To the reader: each result here is what a machine-learned model estimates the named functional would give, not a calculation or measurement. Some random noise has been added.

The Eb (neutral defects, energy cost of separating the pair) that surrogate HSE assigns to the vacancy-magnesium pair (VF–MgCa) in cubic CaF2 is 0.13 eV.
Using surrogate HSE, we find that the binding energy (positive if they attract) (between neutral defects) for a pair made of a substitutional chromium atom and a substitutional indium atom in diamond-cubic germanium is about 0.2 eV.
Surrogate HSE puts the complex binding energy for neutral pair from neutral constituents (> 0 is attractive) for Ni on Si's site next to Zn on Si's site in zinc-blende SiGe (F-43m, an ordered alloy) at 0.1 eV.
We report the surrogate r²SCAN dopant segregation energy (positive if the dopant prefers the semiconductor interior to every interface site) for Pt3Si on SiGe(001) with nitrogen at an interstitial site at the interface (remark: an idealized interface) as -2.7 eV.
For the Bi–Na complex (Bi_O–Naᵢ) in cubic scandium oxide, the surrogate HSE binding energy (positive if they attract) (between neutral defects) is about 2.70 eV.
This section concerns interstitial hafnium at the interface of LaSi2 on SiGe(110) (remark: an idealized interface), whose bulk-to-interface transfer energy (dopant energy at the best interface site minus that in the semiconductor) in surrogate r²SCAN is about -2.6 eV.
With the surrogate r2SCAN+rVV10 functional, the work of separation after relaxation for HfO2(110) (polar orthorhombic hafnia structure) coated with TiAl(101), with a sheet density of 1.2e15 oxygen atoms per cm² at the boundary (remark: this method failed a lab check: a work of adhesion's change between two substrates) works out to 1.9 J/m^2.
Turning to the vacancy-dopant cluster Be3GeV in diamond cubic Si (Fd-3m), the surrogate HSE total complex binding energy (summed formation energies of the neutral constituents minus that of the neutral cluster) amounts to 4.9 eV.
Density functional theory with surrogate HSE puts the binding energy of the complex (> 0 is attractive) for neutral pair from neutral constituents for a Cl–Zn defect pair (Cl_i–Zn_Ti) in antiferrodistortive strontium titanate at 0.9 eV.
Density functional theory with surrogate HSE puts the incremental binding energy (separate cluster and interstitial minus the combined complex, all neutral) for the defect in diamond cubic silicon (Fd-3m, #227) made by adding a single ruthenium interstitial to a single Ga4V defect at 1.9 eV.
In the case of an interstitial vanadium atom attached to a vacancy decorated with three Bi on adjacent substitutional sites in diamond cubic silicon, the capture energy (drop in energy on adding one neutral interstitial to the neutral cluster) from surrogate HSE is about 1.3 eV.
In the case of a complex of a vanadium interstitial and a Ga substitutional in diamond (C), the association energy (positive if bound) for neutral pair from neutral constituents from surrogate HSE is about 5.7 eV.
Applied to nitrogen at an interstitial site bound to a single S3V defect in germanium, surrogate HSE gives the trap binding energy (last interstitial only, all species neutral, positive if trapped) as 1.14 eV.
If you need the association energy (neutral defects, positive means attraction) for the Li–Ni complex (Li_{Ti}–Ni_{Sr}) in tetragonal TiSrO₃, surrogate HSE gives about 2.76 eV.
The surrogate r²SCAN data give the segregation energy (energy change on moving the dopant from inside the semiconductor to its most stable interface site) for Sn (white tin) on SiGe(110) with beryllium on a host lattice site at the interface (remark: an idealized interface) as -0.2 eV.
With the surrogate r²SCAN functional, the relaxed separation work for the Ag(111)-on-N-terminated Ta2N(11-21) (ε-Fe2N type) interface carrying 7.8 atoms/nm² of boron (remark: not checked against measurements) works out to about 1.1 J/m^2.
Within the surrogate HSE approximation, the binding energy (positive if they attract) (between neutral defects) for Cu on Si's site next to P on O's site in α-quartz SiO2 (P3221) takes the value about 5.17 eV.
Here the interfacial segregation energy for the zinc interstitial at the interface between SiN0.52O1.22 and Si(001) (remark: an idealized interface; a learned potential made the glass) is given by surrogate r²SCAN as about -1.0 eV.
